Machine-learning estimates, not calculations

Within ML-predicted HSE06 hybrid DFT, a strontium–vacancy defect pair (Sr_B–Vac_B) in hexagonal BN is found to have a binding energy Eb (Sr_B^{×} + Vac_B′ → (Sr_B-Vac_B)′, positive = bound) of 4.38 eV.

Within surrogate HSE06 hybrid DFT, a gallium–fluorine defect pair (Ga_Sb–F_i) in GaSb (remark: shallow levels aren't counted) is found to have an E(0/1-) - E_VBM of 0.16 eV.

Ti on Ca's site next to interstitial F in CaF2 (Fm-3m) was studied in ML-HSE06 hybrid DFT, where its binding energy Eb (neutral defects, positive = bound) equals 5.32 eV.

Within surrogate HSE06 hybrid DFT, a phosphorus–hydrogen defect pair (P_Al–H_i) in AlAs (remark: shallow levels aren't counted) is found to have an E(1+/0) - E_VBM of 1.68 eV.

Within ML-HSE06 hybrid DFT, a boron–rhenium defect pair (B_W–Re_W) in 2H-WSe2 (remark: shallow levels aren't counted) is found to have an E(1-/2-) - E_VBM of 0.95 eV.

Within ML-predicted HSE06 hybrid DFT, a silver–nitrogen defect pair (Ag_Si–N_O) in α-quartz SiO2 (P3221, No. 154) (remark: shallow levels aren't counted) is found to have an E(1+/0) - E_VBM of 2 eV.

A carbon–iron defect pair (C_i–Fe_i) in GaP was studied in surrogate HSE06 hybrid DFT, where its binding energy Eb (C_i^{×} + Fe_i^{×} → (C_i-Fe_i)^{×}, positive = bound) equals 1.15 eV.

A strontium–oxygen defect pair (Sr_Al–O_i) in sapphire (Al2O3) was studied in surrogate HSE06 hybrid DFT, where its binding energy Eb (Sr_Al^{×} + O_i^{•} → (Sr_Al-O_i)^{•}, positive = bound) equals 1.33 eV.

Mg on Sn's site next to Zn on Sn's site in rutile SnO2 (P42/mnm) was studied in ML-predicted HSE06 hybrid DFT, where its binding energy Eb (Fermi level at the conduction band minimum, positive = bound) equals -1.52 eV.

A tantalum–vacancy defect pair (Ta_Ga–Vac_N) in GaN was studied in ML-HSE06 hybrid DFT, where its binding energy Eb (Ta_Ga^{•} + Vac_N^{•} → (Ta_Ga-Vac_N)^{••}, positive = bound) equals 0.16 eV.

Within surrogate HSE06 hybrid DFT, an indium–hydrogen defect pair (In_C–H_i) in cubic diamond (C) (remark: shallow levels aren't counted) is found to have an E(1+/0) - E_VBM of 0.36 eV.

Interstitial copper (Cu_i) diffusion in MgO (neutral) was studied in ML-predicted HSE06 hybrid DFT, where its migration barrier equals 0.26 eV.

Within estimated HSE06 hybrid DFT, interstitial Mn next to interstitial N in monoclinic HfO2 (P21/c) is found to have a binding energy Eb (Mn_i^{•} + N_i′ → (Mn_i-N_i)^{×}, positive = bound) of 1.37 eV.

Within ML-estimated HSE06 hybrid DFT, Nb on In's site next to S on P's site in zinc-blende InP (F-43m) (remark: shallow levels aren't counted) is found to have an E(2+/1+) - E_VBM of 0.39 eV.

Within ML-HSE06 hybrid DFT, a hafnium–lithium defect pair (Hf_Zr–Li_i) in monoclinic ZrO2 (P21/c, No. 14) is found to have a binding energy Eb (Hf_Zr^{×} + Li_i′ → (Hf_Zr-Li_i)′, positive = bound) of 0.07 eV.

A beryllium–chlorine defect pair (Be_Al–Cl_N) in AlN was studied in ML-predicted HSE06 hybrid DFT, where its binding energy Eb (Be_Al′ + Cl_N^{••} → (Be_Al-Cl_N)^{•}, positive = bound) equals 2.26 eV.

Interstitial vanadium diffusion in bixbyite Y2O3 (Ia-3, No. 206) (+3 charge state) was studied in ML-predicted r2SCAN meta-GGA, where its migration barrier equals 1.87 eV.

K on Hf's site next to interstitial vanadium (V, which isn't a vacancy) in HfSiO4 (I41/amd) was studied in surrogate HSE06 hybrid DFT, where its binding energy Eb (K_Hf′′′ + vanadium_i′ → (K_Hf-vanadium_i)′′′′, positive = bound) equals -0.4 eV.

Interstitial palladium (Pd_i) diffusion in wurtzite BeO (P63mc, No. 186) (+2 charge state) was studied in ML-r2SCAN meta-GGA, where its migration barrier equals 1.33 eV.

A chlorine–gallium defect pair (Cl_As–Ga_As) in GaAs was studied in estimated HSE06 hybrid DFT, where its binding energy Eb (Cl_As^{••} + Ga_As′′ → (Cl_As-Ga_As)^{×}, positive = bound) equals 1.23 eV.

P on Se's site next to interstitial Cu in zinc-blende ZnSe (F-43m) was studied in ML-HSE06 hybrid DFT, where its binding energy Eb (Fermi level in the middle of the gap, positive = bound) equals 0.84 eV.

Nb on La's site next to P on La's site in hexagonal La2O3 (P-3m1) was studied in ML-HSE06 hybrid DFT, where its binding energy Eb (Fermi level at the conduction band minimum, positive = bound) equals 0.49 eV.

A copper–tin defect pair (Cu_Si–Sn_Si) in zinc-blende SiGe (alloy in an ordered configuration) was studied in estimated HSE06 hybrid DFT, where its binding energy Eb (Fermi level at the valence band maximum, positive = bound) equals 0.05 eV.

Within estimated HSE06 hybrid DFT, a carbon–manganese defect pair (C_O–Mn_i) in beta-Ga2O3 (remark: shallow levels aren't counted) is found to have an E(3+/2+) - E_VBM of 1.79 eV.